Surrogate-model predictions

Task: estimate the ML-r2SCAN+rVV10 result for WC-type MoP(0001) covered by hexagonal LaCu2(10-11).
Answer: work of separation per unit area 3.32 J m⁻²

Q: What does ML-r2SCAN+rVV10 give for cubic PtAl(111) covered by hexagonal Be(0001)?
A: The work of separation per unit area is 3.55 J m⁻².